Properties predicted by machine learning for known or invented materials.

We ran ML-r2SCAN+rVV10 on a-Zr0.64Sr0.36O1.64 (remark: a learned potential made the glass) and found that its density is 4.99 g/cm³.
When Li8Pb3 (space group R-3m) is calculated with ML-r2SCAN, the estimated band gap is 0.00 eV.
We ran ML-r2SCAN+U on Cs6K3Li6Fe5F30 (space group Fm-3m) and found that its mean electron mass is 35 m_e.
We ran ML-r2SCAN on a learned potential's paths on Sr migration by the vacancy mechanism in SrBiO3 (space group P21/c) (charge: 2, path: the easiest) and found that its migration barrier is 2.09 eV.
We ran ML-r2SCAN+rVV10 on a-N0.41C0.3Si0.22B0.07 (2.898 g/cc) (remark: a learned potential made the glass) and found that its Young's modulus is 280 GPa.
When Bi4Se3 (0001) deposited on SrTiO3 (110) is calculated with ML-r2SCAN+rVV10 (remark: this method failed a lab check), the work of separation is 0.35 J/m².
We ran ML-r2SCAN on CaRh5Si3 (space group P4/nmm) and found that its estimated band gap is 0.00 eV.
When the CoMn3(010) surface (space group C2/c) is calculated with ML-RPBE, the adsorption energy of OH by RPBE is -0.89 eV.
When Sr3Cr2O8 (space group R-3m) is calculated with ML-HSE06, the estimated band gap is 2.11 eV.
We ran ML-r2SCAN on C12H11NO3S2 (space group P-1) and found that its electronic permittivity by r2SCAN is 3.19.
We ran ML-HSE06 on CaCu2O3 (space group C2/c) and found that its electronic permittivity is 4.72.
We ran ML-r2SCAN+rVV10 on amorphous Y55Hf22Al20La3 oxynitride with 34% N (remark: a learned potential made the glass) and found that its formation energy is -2.96 eV/atom.